Machine-learning estimates, not calculations

compound & functional & remark & result \\
\hline
fcc Al (111) on a tetragonal ScPO$_4$ (110) substrate & estimated r²SCAN+rVV10 & this method failed a lab check: work of separation & separation work 0.72 J/m^2 \\
Fm-3m HoAs(100) on I4/mcm Hf2Ge(211) & estimated r²SCAN+rVV10 & - & separation work 1.83 J/m^2 \\
monoclinic NbAs$_2$ (20-1) on a rhombohedral Ni$_3$C (10-14) substrate & estimated r²SCAN+rVV10 & - & separation work 3.33 J/m^2 \\
orthorhombic Si$_2$N$_2$O (010) on a SiO$_2$ (101) [I-42d] substrate & estimated r²SCAN+rVV10 & - & separation work 3.39 J/m^2 \\
cubic LaMg (110) on a fcc Pt (100) substrate & estimated r²SCAN+rVV10 & - & separation work 4.79 J/m^2 \\
P21212 Pd7Se4(110) on Pnnm FeAs2(001) & estimated r²SCAN+rVV10 & this method failed a lab check: work of separation & separation work 2.3 J/m^2 \\
1T'-MoTe$_2$ (001) on a cubic Cs$_2$SnCl$_6$ (111) substrate & estimated r²SCAN+rVV10 & this method failed a lab check: work of separation & separation work 0.25 J/m^2 \\
trigonal Ti$_6$O (10-10) on a cubic ScSe (100) substrate & estimated r²SCAN+rVV10 & - & separation work 1.91 J/m^2 \\
bcc Mo (110) on a scheelite CaWO$_4$ (001) substrate & estimated r²SCAN+rVV10 & this method failed a lab check: work of separation & separation work 1.54 J/m^2 \\
cubic LaH$_2$ (111) on a trigonal InSiTe$_3$ (0001) substrate & estimated r²SCAN+rVV10 & this method failed a lab check: work of separation & separation work 1.55 J/m^2 \\
hexagonal YCu$_5$ (11-21) on a B2 ErMg (111) substrate & estimated r²SCAN+rVV10 & - & separation work 2.73 J/m^2 \\
Pt(001) on NbN(110) (rock salt structure) & estimated r²SCAN+rVV10 & this method has passed no lab check, and failed one on pairs that react & ideal work of separation (W$_{sep}$) 4.03 J/m^2 \\